Estimates, from a fitted model

For each compound: ML-estimated fundamental gap [eV]; ML-estimated Debye temperature θ_D [K]
Ca0.87Ba0.13Tl2O2 (I41/amd, no. 141): 2.58, 176
GaAs0.37N0.63: 1.45, 466
Sn0.95Ge0.05Se: 0.85, 191
ZrSnSe4: 0.94, 198
SPb4Br6 (Imm2, no. 44): 2.77, 123
LiAl0.9In0.1Se2: 3.78, 274
BiZnO3: 1.82, 312
K2Ag0.9Cu0.1I3: 3.63, 126
KLu0.5Mo2Bi0.5O8: 3.04, 276
In0.8Al0.37As0.63P0.2: 1.00, 252
CuIn0.85Al0.15Se2: 1.17, 227
Fe17S18: 0.91, 305
RbCaBi: 0.64, 163
Cs0.6Rb0.4SbS2: 2.31, 149
Na2AgBiBr6: 2.33, 135
Ti0.99Fe0.01O2: 3.16, 761